Machine-learning estimates, not calculations

According to ML-r2SCAN+rVV10, a tetragonal MoO2(100)/Ir(100) junction has an ideal work of separation of 2.7 J m-2.
According to ML-r2SCAN+rVV10, an YSi(111)/Al4C3(0001) junction (remark: this method failed a lab check: work of separation) has an ideal work of separation of 1.1 J m-2.
At the ML-r2SCAN+rVV10 level, P-3m1 Hf2N2S(0001) on R-3m NaScO2(0001) shows an ideal work of separation of 0.5 J m-2.
At the ML-r2SCAN+rVV10 level, a Nb3S4(10-10)/SrTiO3(110) junction (remark: this method failed a lab check: work of separation) shows an ideal work of separation of 1.4 J m-2.